Q: What does ML-DFT (r2SCAN) give for Ga6Se3S2O (space group P-1)?
A: The modulus of rigidity (G) is 16.4 GPa.

Q: What does ML-DFT (r2SCAN) give for NaCuInF6 (10-10) (space group P321) (from the bulk band edges)?
A: The ionization potential is 7.24 eV.

Task: estimate the ML-hybrid DFT (HSE06) result for Mo2Se3O (space group R3m).
Answer: predicted energy band gap 1.16 eV

Q: What does ML-DFT (r2SCAN) give for Al0.41Pb0.22Ga0.2Ti0.17O1.48 glass (remark: a learned potential made the glass)?
A: The ε(0) is 14.0.

Task: estimate the ML-DFT (r2SCAN) result for VNi6Pt5 (space group Immm).
Answer: modulus of rigidity (G) 98 GPa

Task: estimate the ML-DD-RSH-CAM result for an Y-on-Tl substitution in Tl2Cr2SnSe6 (space group C2/m) (remark: further charges may be stable).
Answer: E(+/0) - E_VBM 0.74 eV

Task: estimate the ML-DFT (r2SCAN) result for O in Al at 800 K.
Answer: free energy of grain boundary segregation -0.30 eV

Task: estimate the ML-DFT (r2SCAN) result for CaMg4Zr2In16Au (space group I4/mmm).
Answer: modulus of rigidity (G) 24.5 GPa

Q: What does ML-r2SCAN+rVV10 give for XeBr2 (space group Pmma)?
A: The effective mass of electrons is 1.10 mₑ.

Task: estimate the ML-r2SCAN+rVV10 with HSE06 band edges result for PbTi3O7(100) [P21/m] grown on CuAlS2(110) [I-42d].
Answer: hole barrier from PbTi3O7 into CuAlS2 -1.16 eV

Task: estimate the ML-r2SCAN+rVV10 result for Y2Se2S (space group P-1).
Answer: modulus of rigidity (G) 30.4 GPa

Q: What does ML-DFT (r2SCAN) give for an amorphous SiO2–HfO2 dielectric stack incorporating a layer of Ba–Pa–O with cation fractions of 50% Ba and 50% Pa (remark: a learned potential made the glass; this method failed a lab check; the HfO2 is largely crystalline)?
A: The gate threshold voltage shift is -0.688 V.